# Predictions of a model fitted to DFT for real and hypothetical materials

PbHf0.25Ti0.75O3/YScO3 on BiScO3(001) by an ML model of a dielectric-dependent hybrid+SOC (remark: this method failed a lab check) -> hole barrier from the first layer into the second 0.93 eV
orthorhombic SnS(100) on top of trigonal Li₂ZrF₆(10-10) by ML-r2SCAN+rVV10 with HSE06 band edges -> valence offset (film less substrate) 5.79 eV
EuICl (Pnma), at 300 K by ML-r2SCAN+rVV10 -> isotopically pure lattice thermal conductivity 1.02 W/(m K)
CaMnSiS4 (C2/c) by ML-r2SCAN+rVV10 -> mean electron mass 1.67 m_e
GaAs₀.₀₆₂₅Sb₀.₉₃₇₅–AlSb heterointerface, strained to InP (001) by ML-HSE06+SOC (remark: this method failed a lab check) -> hole barrier from the first layer into the second 0.42 eV
GaSb–In₀.₇₅Al₀.₂₅As heterointerface, strained to InP (001) by ML-HSE06+SOC (remark: this method failed a lab check) -> electron barrier from the first layer into the second -0.70 eV
tetragonal BaSe₃ (P-42₁m, no. 113), F substituting for Se (F_Se) by ML-hybrid DFT (HSE06) (remark: further charges may be stable) -> transition level above valence band (+1/0) 0.43 eV
orthorhombic Pd₃Fr₂Se₄ (Fddd, no. 70), Pd vacancy (V_Pd), growth conditions giving the lowest defect formation energy by ML-r2SCAN+rVV10 with HSE06 band edges (remark: further charges may be stable) -> formation energy with Fermi level in mid gap 1.20 eV
Au (Fm-3m), dilute Zn solute by ML-DFT (r2SCAN) -> heat of solution from its element -0.53 eV
LaGaO₃–BaSnO₃ heterointerface, strained to KTa₀.₇₅Sb₀.₂₅O₃ (001) by an ML model of a dielectric-dependent hybrid+SOC (remark: this method failed a lab check) -> hole barrier from the first layer into the second 0.59 eV
orthorhombic In₃TlS₃ (Pnnm, no. 58), Pb substituting for Tl (Pb_Tl) by ML-hybrid DFT (HSE06) (remark: further charges may be stable) -> transition level above valence band (0/-1) 1.53 eV
cubic CdSe (F-43m, no. 216), single Cd ↔ Se site swap, charge: 0 by ML-r2SCAN+rVV10 -> energy to exchange two nearby atoms 5.24 eV
tetragonal Bi₄Ga₃ZnSr₂ (P-4m2, no. 115) by ML-DFT (r2SCAN) -> predicted band gap 0.00 eV
orthorhombic Hg₃Na₁₂C₃S₁₇ (Pna2₁, no. 33) by ML-r2SCAN+rVV10 -> energy of formation -0.77 eV/atom
crystalline Ti₃CuC₄/amorphous HfO₂ gate stack by ML-DFT (r2SCAN) (remark: a learned potential made the glass) -> unrelaxed work of separation 2.51 J/m²
orthorhombic PtCu₂O₃(011) surface (Cccm, no. 66) by ML-r2SCAN+U+rVV10 -> surface energy 1.41 J/m2
Ca3MgAg3 (C2/m) by ML-DFT (r2SCAN) -> plasma frequency 3.85 eV
LiZnFeCr2NbO8 (C2/m), (131) surface by ML-RPBE -> adsorption energy of H by RPBE -0.26 eV
V₃Pt on a 6H-SiC(000-1) substrate by ML-r2SCAN with HSE06 band edges (remark: this method failed a lab check) -> electron barrier 1.06 eV
In₀.₁₈₇₅Ga₀.₈₁₂₅Sb–GaAs₀.₄₃₇₅Sb₀.₅₆₂₅ heterointerface, strained to GaSb (001) by ML-HSE06+SOC (remark: this method failed a lab check) -> hole barrier from the first layer into the second 0.14 eV
tetragonal Mo₂Nb(110) surface (I4/mmm, no. 139) by ML-RPBE -> adsorption energy of H by RPBE -0.68 eV
monoclinic TiU₂C₂(011) surface (P2/c, no. 13) by ML-DFT (r2SCAN) -> surface energy 1.92 J/m2
orthorhombic Cd₂ZnCs₂Te₄ (Ibam, no. 72) by ML-r2SCAN+rVV10 -> bulk modulus 20.9 GPa
Sc₂O₃(110) with an Ir(001) overlayer by ML-r2SCAN+rVV10 (remark: this method failed a lab check) -> work of separation 1.77 J/m²